Rough figures, taken from calculations and perturbed at random

| compound | symmetry | case | method | remark | result |
|---|---|---|---|---|---|
| monoclinic hafnium dioxide | P21/c | lutetium-aluminum pair (Lu_Hf–Al_Hf) | approximate HSE06 hybrid DFT | the host may rearrange around Al_Hf–Lu_Hf(+1); a lower state of Al_Hf–Lu_Hf(+1) may be missing; the host may rearrange around Al_Hf(+1) | E_b (isolated defects minus complex) for Al_Hf^{+} + Lu_Hf^{0} ⇌ (Al_Hf–Lu_Hf)^{+} 1.81 eV |
| 4H-silicon carbide | - | vacancy-magnesium pair (V_C–Mg_Si) | approximate HSE06 hybrid DFT | - | E_b (isolated defects minus complex) for Mg_Si^{-} + V_C^{2+} ⇌ (Mg_Si–V_C)^{+} 2.2 eV |
| monoclinic ordered Hf0.5Zr0.5O2 | Pc | hydrogen-lanthanum pair (H_i–La_Zr), ordered alloy | approximate HSE06 hybrid DFT | - | E_b (isolated defects minus complex) for neutral defects 4.65 eV |
| gallium(III) nitride (GaN) | - | vacancy-cadmium pair (V_Ga–Cd_Ga) | approximate HSE06 hybrid DFT | Cd_Ga–v_Ga can rearrange into a lower defect | E_b (isolated defects minus complex) for Cd_Ga^{-} + V_Ga^{2-} ⇌ (Cd_Ga–V_Ga)^{3-} -0.84 eV |
| alpha-Al2O3 | R-3c | C on O's site next to Cl on O's site | approximate HSE06 hybrid DFT | C_O–Cl_O(+7) has rearranged away from the named sites; C_O–Cl_O(+7) may not be converged; the host may rearrange around C_O–Cl_O(+7); C_O(+6) may not be converged | E_b (isolated defects minus complex) for C_O^{6+} + Cl_O^{+} ⇌ (C_O–Cl_O)^{7+} -2.11 eV |
| monoclinic gallia | - | hydrogen-lithium pair (H_i–Li_Ga) | approximate HSE06 hybrid DFT | - | E_b (isolated defects minus complex) for neutral defects 3.93 eV |
| gallium(III) arsenide (GaAs) | - | silicon-nitrogen pair (Si_Ga–N_As) | approximate HSE06 hybrid DFT | - | E_b (isolated defects minus complex) for N_As^{0} + Si_Ga^{+} ⇌ (N_As–Si_Ga)^{+} -0.47 eV |
| silicon (Si) | - | carbon-antimony pair (C_i–Sb_Si) | approximate HSE06 hybrid DFT | - | E_b (isolated defects minus complex) for neutral defects 1.02 eV |
| monoclinic IGZO (InGaZnO4) | P2/m | zinc-zinc pair (Zn_Ga–Zn_Ga), ordered alloy | approximate HSE06 hybrid DFT | - | E_b (isolated defects minus complex) for Zn_Ga^{0} + Zn_Ga^{+} ⇌ (Zn_Ga–Zn_Ga)^{+} 0.7 eV |
| monoclinic zirconium oxide | - | scandium-niobium pair (Sc_Zr–Nb_Zr) | approximate HSE06 hybrid DFT | the host may rearrange around Sc_Zr(+1) | E_b (isolated defects minus complex) for Fermi level at the host's own trapped hole's level 0.15 eV |
| wurtzite AlN | P63mc | O on N's site next to Si on Al's site | approximate HSE06 hybrid DFT | - | E_b (isolated defects minus complex) for neutral defects 1.76 eV |